- CsAuBr2Cl (#139): ML-r2SCAN+rVV10 predicted SOC-corrected minimum direct gap 0.43 eV